Q: What does ML-DFT-r2SCAN give for the (110) surface of HfAs (F-43m)?
A: The E_vac − E_F is 4.03 eV.

Q: What does ML-DFT-r2SCAN give for the (001) surface of molybdenum nitride (Mo₈N) (P2/m)?
A: The E_vac − E_F is 4.62 eV.

Task: estimate the ML-DFT-r2SCAN result for the (101) surface of intermetallic Y₃AgZn (Cmcm).
Answer: E_vac − E_F 3.24 eV

Q: What does ML-r²SCAN+rVV10 give for the (001) surface of intermetallic Al₄CuPt₂Rh (I4/mmm)?
A: The E_vac − E_F is 4.63 eV.